Estimates from a network trained on simulations (not simulated directly).

[ML-DFT-PBEsol] Mg2HfFe9 (space group No. 146): electrical resistivity at 300 K = 36.7 μΩ-cm
[ML-DFT-r2SCAN] Ti2BN (space group No. 194): electrical resistivity at 300 K = 24.4 μΩ-cm